Estimated by a model fitted to DFT

With surrogate r2SCAN+rVV10, we obtain for a film of trigonal SiO2 (10-10) on rhombohedral AgScO2 (11-20) a work of separation of 2.67 J/m².

With surrogate r2SCAN+rVV10, we obtain for a film of tetragonal Zr5Te4 (100) on orthorhombic YGe3 (001) a work of separation of 1.27 J/m².

With surrogate r2SCAN+rVV10, we obtain for R3m MoS2(0001) on P-3m1 CaMg2Bi2(0001) a work of separation of 0.43 J/m².

Calculations on a film of hexagonal NbSe2 (0001) on A15 Cr3Si (111) with surrogate r2SCAN+rVV10 yield a work of separation of 2.31 J/m².

With surrogate r2SCAN+rVV10, we obtain for Fm-3m ErSb(100) on P63/mcm Zr5Al3C(10-10) a work of separation of 1.79 J/m².

Calculations on a film of antifluorite Rh2P (111) on hexagonal Pd2Si (0001) with surrogate r2SCAN+rVV10 yield a work of separation of 3.28 J/m².

Calculations on a film of TiSi2 (001) (Fddd) on orthorhombic V3B4 (112) with surrogate r2SCAN+rVV10 yield a work of separation of 3.9 J/m².

Calculations on a film of cubic CoSi2 (110) on cubic MnS (100) with surrogate r2SCAN+rVV10 (remark: this method failed a lab check: work of separation) yield a work of separation of 1.24 J/m².

With surrogate r2SCAN+rVV10, we obtain for a film of hexagonal MoN (10-10) on cubic NaCl (110) (remark: this method failed a lab check: work of separation) a work of separation of 1.18 J/m².

Calculations on Pnma ScAlO3(001) on P2/c YTaO4(010) with surrogate r2SCAN+rVV10 yield a work of separation of 1.26 J/m².

With surrogate r2SCAN+rVV10, we obtain for a film of C49 ZrSi2 (010) on orthorhombic SiSe2 (010) (remark: this method failed a lab check: work of separation) a work of separation of 1.28 J/m².

With surrogate r2SCAN+rVV10, we obtain for a film of tetragonal Ta2Se (001) on trigonal Ti2O (10-10) a work of separation of 2.17 J/m².